## Zn2CaPN (space group Cmcm)
ML-r²SCAN results
ΔE_f: -0.67 eV per atom

## Ag3FeSnO5 (space group P-1)
ML-r2SCAN+rVV10 results
ΔE_f: -1.07 eV per atom

## AuIn6Ti3Mg2 (space group P-3m1)
ML-r²SCAN results
ΔE_f: -0.22 eV per atom

## SiAs3Se4 (space group Pbcn)
ML-vdW-DF-cx results
ΔE_f: -0.14 eV per atom

## ScGaS3 (space group I41/amd)
ML-HSE06+D3 results
ΔE_f: -1.46 eV per atom

## Al12Cu7Ba2 (space group P-6)
ML-r²SCAN results
ΔE_f: -0.22 eV per atom

## In3Na4PS8 (space group R-3m)
ML-r²SCAN results
ΔE_f: -0.93 eV per atom

## SnMn4Ca33O38 (space group R3)
ML-r2SCAN+U results
ΔE_f: -3.04 eV per atom

## Ni3Cu3Co8Fe10Zn6 (space group Pca2_1)
ML-r²SCAN results
ΔE_f: -0.04 eV per atom

## TiTa2SrO8 (space group Imma)
ML-r2SCAN+U results
ΔE_f: -3.31 eV per atom

## Au3NiY2Ge4 (space group P-4m2)
ML-r²SCAN results
ΔE_f: -0.52 eV per atom

## C11H15ClN2O2 (space group P2_1/m)
ML-r2SCAN+rVV10 results
ΔE_f: -0.24 eV per atom

## CuGaTi2 (space group P4/mmm)
ML-r²SCAN results
ΔE_f: -0.32 eV per atom

## Ga12Rh3Ru5 (space group R3)
ML-r²SCAN results
ΔE_f: -0.40 eV per atom

## La3PtIr2Ga3 (space group R-3c)
ML-r²SCAN results
ΔE_f: -0.91 eV per atom

## NbK3TeSe3 (space group R3m)
ML-r2SCAN+rVV10 results
ΔE_f: -1.19 eV per atom

## Fe5Nb5MnB6 (space group I4/mcm)
ML-PBEsol results
ΔE_f: -0.58 eV per atom

## Rh7Ga6In6Zn14 (space group P4_2/mcm)
ML-r²SCAN results
ΔE_f: -0.31 eV per atom

## Al2ZrCo (space group R-3m)
ML-r²SCAN results
ΔE_f: -0.49 eV per atom

## InCa5Sr2Ba5 (space group P2_12_12_1)
ML-r²SCAN results
ΔE_f: -0.08 eV per atom

## Al9NdCa9P5 (space group I-4)
ML-r²SCAN results
ΔE_f: -0.76 eV per atom

## Ag3YP2S8 (space group C2/c)
ML-r²SCAN results
ΔE_f: -0.66 eV per atom

## AgPSe3 (space group Cmce)
ML-r2SCAN+rVV10 results
ΔE_f: -0.07 eV per atom

## ThSrBa2Te7 (space group Imm2)
ML-HSE06 results
ΔE_f: -1.53 eV per atom

## Ge2SnS6 (space group R-3m)
ML-r2SCAN+rVV10 results
ΔE_f: -0.36 eV per atom

## AgAl(SO4)2 (space group P-3m1)
ML-r²SCAN results
ΔE_f: -1.68 eV per atom

## Sr5Ta6O20 (space group Cm)
ML-HSE06 results
ΔE_f: -3.11 eV per atom

## BiIn8Ca2 (space group P4/mmm)
ML-r²SCAN results
ΔE_f: -0.29 eV per atom

## YIr6Al (space group Cm)
ML-r²SCAN results
ΔE_f: -0.49 eV per atom

## HoY7Si8O28 (space group P2)
ML-PBE0 results
ΔE_f: -3.40 eV per atom

## NaY(BH4)4 (space group I41/a)
ML-r²SCAN results
ΔE_f: -0.33 eV per atom

## Al9Ir3Y2 (space group Cmcm)
ML-r²SCAN results
ΔE_f: -0.93 eV per atom